None of the values below was calculated or measured; each is a machine-learned estimate of what the named method would yield. Some random noise has been added.

ML-predicted r2SCAN puts the impurity-modified work of separation for TiN(001) bonded to FeB-type HfSi(111) with 3.1 atoms of Cl per square nanometre in between (remark: not checked against measurements) at about 0.29 J/m².
Method: ML-predicted r2SCAN; property: work of adhesion (energy per area to part the interface into relaxed surfaces, leaving the impurity where the energy is lower); structure: the interface between La(111) and rock salt-type HfC(001) containing an amount of Ti equivalent to 3/4 ML (remark: not checked against measurements); value: about 2.12 J/m².
Modelling the Mo(110)/ZrO2(210) (polar orthorhombic hafnia structure) junction incorporating 7.8 atoms of H per square nanometre (remark: this method failed a lab check: a work of adhesion's change between two substrates) with ML-predicted r2SCAN+rVV10, one finds that the work of separation (relaxed, with the impurity staying on whichever surface gives the lower energy) is 1.2 J/m².
The interfacial work of separation (both surfaces relaxed, impurity retained by the one that binds it more strongly) obtained with ML-predicted r2SCAN for Li(110) deposited over 11.2 Cl atoms per square nanometre on Mo2C(111) (ζ-Fe2N structure) (remark: not checked against measurements) is 0.8 J/m2.
We consider the Nb(110)-on-SrO-ended cubic perovskite-type SrTiO3(001) interface carrying C at an areal density of 9.9 nm^-2 (remark: this method failed a lab check: a work of adhesion's change between two substrates), for which the ML-predicted r2SCAN+rVV10 interfacial work of separation is about 1.29 J/m².
The table lists the ML-predicted r2SCAN+rVV10 work of separation (relaxed, with the impurity staying on whichever surface gives the lower energy) for baddeleyite-type ZrO2(-111) covered first with Al at an areal density of 4.5 nm^-2 and then with Ir(001) (remark: this method failed a lab check: a work of adhesion's change between two substrates) as 2.06 J/m2.
